Machine-learning estimates, not calculations

compound & method & remark & interface separation energy [J m-2] \\
\hline
Pm$\bar{3}$m ZrIr$_3$(100)/I4/mmm TaNi$_2$(001) stack & ML-estimated r2SCAN+rVV10 & - & 5.28 \\
Fm$\bar{3}$m Pt(111)/Cmcm YSi(010) stack & ML-estimated r2SCAN+rVV10 & - & 3.95 \\
P$\bar{6}$m2 NbN(10$\bar{1}$0)/Im$\bar{3}$m Ta(110) stack & ML-estimated r2SCAN+rVV10 & - & 4.38 \\
Fm-3m Cs2ZrCl6(110) on Fm-3m SrF2(110) & ML-estimated r2SCAN+rVV10 & - & 0.23 \\
Fm-3m Ag(100) on P63/mmc Lu(10-11) & ML-estimated r2SCAN+rVV10 & - & 2.71 \\
Pmmn CuTe(001)/C2/c Bi$_2$Se$_3$O$_{10}$(110) stack & ML-estimated r2SCAN+rVV10 & this method failed a lab check: work of separation & 0.22 \\
Pm-3m Pd3Sn(111) on R-3m RbNdSe2(10-14) & ML-estimated r2SCAN+rVV10 & this method failed a lab check: work of separation & 0.87 \\
Fm$\bar{3}$m NbN(100)/I4/mcm W$_5$Si$_3$(100) stack & ML-estimated r2SCAN+rVV10 & - & 2.03 \\